crystal, symmetry, functional, double refraction
FrInSiSe4, P1, ML-r²SCAN and r²SCAN+rVV10, 0.200
Ra20Nb6N4O45, Cm, "ML-r²SCANh, of the electrons alone, at long wavelengths", 0.032
Ba2Ag2Te3, R-3m, ML-r²SCAN and r²SCAN+rVV10, 0.082
Cd2NiS3, Fdd2, "ML-r²SCAN, of the electrons alone, at long wavelengths", 0.062
GdNiTeO6, C2, ML-hybrid DFT (HSE06), 0.299
Ti6Mn3V2Sn4O23, Pbam, ML-hybrid DFT (HSE06), 0.108
NaIr7Se42Br23Cl, P4_2/mmc, ML-r²SCAN and r²SCAN+rVV10, 0.176
Na3Cu3P2Se8, P1, ML-DFT (r2SCAN), 0.284
Be2AlAsSe3, Cm, ML-hybrid DFT (HSE06), 0.111
CsCuS4, P2_12_12_1, ML-hybrid DFT (HSE06), 0.496
Si12H12Br2CdN2O2, P-1, ML-hybrid DFT (HSE06), 0.215
AcOF, Pbca, ML-hybrid DFT (HSE06), 0.037
BaI2, Pnma, ML-r²SCAN and r²SCAN+rVV10, 0.023
Ag2Zr3OF12, R-3m, ML-DFT (r2SCAN), 0.028
CsCu2NiO2, R-3m, "ML-r²SCAN+U, of the electrons alone, at long wavelengths", 0.765
Cr2MnF6, C2/m, ML-r²SCAN and r²SCAN+rVV10, 0.058
K2PbF6, P2_1/c, ML-r²SCAN and r²SCAN+rVV10, 0.016
Ba15Sc6Ti2W4O33F6, P-1, ML-DFT (r2SCAN), 0.148
Sr4ZnS5, Cmc2_1, "ML-r²SCAN, of the electrons alone, at long wavelengths", 0.021
B7AsO12, P3_1, "ML-r²SCANh, of the electrons alone, at long wavelengths", 0.087
Ca2CuSi2O7, P-42_1m, ML-hybrid DFT (HSE06), 0.051
Mg3ZnSe4, Pmn21, ML-hybrid DFT (HSE06), 0.022
NSF, Pmmn, ML-hybrid DFT (HSE06), 0.669
Sr3TiV2Cr3O14, C2, ML-PBEsol+U, 0.227
B5C3N, P6_3/mmc, ML-DFT (r2SCAN), 0.645
Cu(AsF6)F, Imma, ML-hybrid DFT (HSE06), 0.055
Lu2NiO4, Cccm, ML-hybrid DFT (HSE06), 0.087
SrBaMgSi2O7, P2_1, ML-DFT (r2SCAN), 0.016
AlNbO4, Pbcn, "ML-HSE06, on the structure from r²SCAN+U, of the electrons alone, at long wavelengths", 0.117
Cs2Co3Te4, Ibam, ML-hybrid DFT (HSE06), 0.338
Ra3InRhO6, R-3c, ML-hybrid DFT (HSE06), 0.197
Ag3Li3P2S8, P1, ML-DFT (r2SCAN), 0.075